crystal & space group & system & method & remark & result \\
\hline
(010)-oriented S5 Si1 Tm5 surface & C2/m & - & ML-r2SCAN meta-GGA & - & WF 3.25 eV \\
CdAl2SiSb4 & R32 & at 300 K & ML-r2SCAN+rVV10 & - & lattice thermal conductivity κ_pure of isotopically pure material 7.3 W m⁻¹ K⁻¹ \\
Au3 Ba1 Ga1 S4 & Pbca & neutral Ga monovacancy (V_Ga), under gallium-rich conditions & ML-r2SCAN meta-GGA & - & defect formation enthalpy ΔH_f 4.09 eV \\
yttrium pyrogermanate & P2_1/m & calculated at 300 K & ML-r2SCAN meta-GGA & - & lattice thermal conductivity κ_pure of isotopically pure material 6.1 W m⁻¹ K⁻¹ \\
Br5 K1 Pb2 & P2_1/c & - & ML-r2SCAN+rVV10 & - & effective mass of holes 2.38 m₀ \\
Fm-3m Co2FeSi(110)/Fd-3m Gd2Sn2O7(110) interface & - & - & ML-r2SCAN+rVV10 & this method failed a lab check & W_sep 1.19 J/m^2 \\
Mo(111)/single-layer antimonene contact & - & - & ML-r2SCAN+rVV10 & - & W_ad (unrelaxed) 4.08 J/m^2 \\
amorphous SiO2/HfO2 with an oxide layer of 75% Tb and 25% Ga & - & - & ML-r2SCAN meta-GGA & a learned potential made the glass; this method failed a lab check; the HfO2 is largely crystalline & change in threshold voltage -0.321 V \\
Ga1 Li1 S3 Si3 Zn1 & P2/m & - & ML-r2SCAN+rVV10 & - & formation energy from the elements -0.71 eV per atom \\
CuZn(110)/single-layer SnSe2 contact & - & - & ML-r2SCAN+rVV10 & - & W_ad (unrelaxed) 3.77 J/m^2 \\
Cu3 S2 Te2 V1 & Cmm2 & carriers: electrons & ML-HSE06 with spin-orbit coupling where it matters, over all directions & - & conduction-band effective mass 1.59 m₀ \\
Er2 Ge5 Pd3 & Ibam & Pd–Ge antisite pair, charge: 0 & ML-r2SCAN meta-GGA & - & energy cost of swapping two nearby atoms 0.78 eV \\
P42/mnm TaO2(100) on Pnma ScAlO3(110) & - & - & ML-r2SCAN+rVV10 & this method failed a lab check & W_sep 2.08 J/m^2 \\
Os(10-10)/single-layer InSe contact & - & - & ML-r2SCAN+rVV10 & - & W_ad (unrelaxed) 3.60 J/m^2 \\
Pm-3m NbRh3(100)/Cmc2_1 Bi2SiO5(100) interface & - & - & ML-r2SCAN+rVV10 & this method failed a lab check & W_sep 3.19 J/m^2 \\
As1 Ge2 P3 Zn2 & C2 & Al incorporated on the Ge sublattice (Al_Ge) & ML-r2SCAN with HSE06 band edges & further charges may be stable & transition level ε(0/−) measured from the VBM 0.02 eV \\